Estimates for ideal, clean interfaces

With ML-estimated r2SCAN+rVV10, we obtain for Pm-3m VIr3(100) on Pm-3m ThRh3(100) an ideal work of separation (W_sep) of 6.08 J m-2. Calculations on a hexagonal Ti2AlN(0001)/cubic LaZn(100) junction with ML-estimated r2SCAN+rVV10 yield an ideal work of separation (W_sep) of 3.47 J m-2.